A machine-learned model estimated all of the following values to approximate the stated functional; they are not calculations or measurements. Some random noise has been added.

Next is an interface between Mg and SiGe(001) containing the Li interstitial (remark: an idealized interface), where ML-estimated r2SCAN puts the segregation energy (final minus initial energy as the dopant leaves the semiconductor interior for the best interface site) at about -1.01 eV.
We consider a complex of the Cd monovacancy and H at an interstitial site at nearest-neighbour separation in CdTe, for which the ML-estimated HSE06 pair binding energy (neutral charge states, negative if unbound) is 2.1 eV.
Applied to the Li interstitial at the plane of contact between amorphous Si0.9Ge0.1O2 and Si(001) (remark: an idealized interface; a learned potential made the glass), ML-estimated r2SCAN gives the dopant segregation energy (positive if the dopant prefers the semiconductor interior to every interface site) as -3.08 eV.
The predicted separation energy per unit area (after relaxation, impurity kept on the side that minimizes the energy) for the NiAl(110)/Y-ended aluminium diboride-type YB2(0001) interface with S at 10.6 atoms per nm² (remark: this method has passed no lab check, and failed one on pairs that react), using ML-estimated r2SCAN+rVV10, is about 2.3 J/m².
The relaxed work of separation (cost per unit area of detaching the film, with the impurity on the more favourable face) that ML-estimated r2SCAN assigns to the Mo(110)/A-type sesquioxide-type La2O3(0001) junction incorporating a sheet density of 1.3e15 Ti atoms per cm² (remark: not checked against measurements) is about 2.0 J/m².
Property: segregation energy (final minus initial energy as the dopant leaves the semiconductor interior for the best interface site); system: the Pd_i defect at the boundary between Si(001) and a film of Co (remark: an idealized interface); ML-estimated r2SCAN value: -1.7 eV.
The table lists the ML-estimated HSE06 pair binding energy (neutral charge states, negative if unbound) for the nearest-neighbour pair of vanadium at an interstitial site and Sb on the Al sublattice in AlAs as 0.99 eV.
For a defect pair in MgO (Fm-3m) with an extra Zn atom between lattice sites next to the Sb-on-O substitution, we find the ML-estimated HSE06 pair binding energy (neutral charge states, negative if unbound) to be 6.66 eV.
For a film of Ru(0001) on B-ended aluminium diboride-type NbB2(0001) with N at a coverage of 1/4 ML at the interface (remark: not checked against measurements), ML-estimated r2SCAN gives the relaxed separation energy per unit area as 2.7 J/m2.
In ML-estimated HSE06, the pair binding energy associated with a single N interstitial with the vanadium-on-Si substitution as its nearest neighbour in hafnon, HfSiO4 (remark: all defects neutral) is about 4.9 eV.
